Machine-learning estimates, not calculations

A15 Nb3Au(100)/anti-Ruddlesden–Popper Ca4Bi2O(001) stack by ML-r2SCAN+rVV10 (remark: this method failed a lab check: work of separation) => work of separation 1.39 J/m²
P63/mmc Ru(10-10) on Cmcm ZrSi2(010) by ML-r2SCAN+rVV10 => work of separation 5.17 J/m²
hexagonal Ta2GaC(0001)/B2 TbMg(110) stack by ML-r2SCAN+rVV10 => work of separation 3.03 J/m²
rhombohedral Ti2O3(0001)/hexagonal AgCoO2(0001) stack by ML-r2SCAN+rVV10 (remark: this method failed a lab check: work of separation) => work of separation 1.87 J/m²